compound  symmetry  case  method  remark  result
Ge7 Ir4 Rh3 Y5  P-4m2, No. 115  -  ML-r²SCAN  -  plasma frequency 3.35 eV
BaZnO2  P3121  Ho on Zn's site  ML-HSE06  further charges may be stable; 4f levels left out  transition level above valence band (+1/0) 3.87 eV
amorphous Al66B34 oxide  -  -  ML-r²SCAN with HSE06's shift  a learned potential made the glass; this method failed a lab check  estimated Tauc gap 6.30 eV
B3 Ca2 Co1 Fe3 Sc1  P-4m2, No. 115  Co–Fe antisite pair, charge: 0  ML-r²SCAN  -  energy to exchange two nearby atoms -0.27 eV